compound & symmetry & case & method & remark & defect formation energy ΔHD,q (q = +1, EF = EV) [eV] \\
\hline
Sr4As2O & #139 & Cl_O center, in the growth regime where the defect forms most readily & ML-r²SCAN+rVV10 with HSE06 band edges & further charges may be stable & -0.5 \\
Cd3SeS2 & #9 & S_i center, in the growth regime where the defect forms most readily & ML-r²SCAN with HSE06 band edges & further charges may be stable & 1.3 \\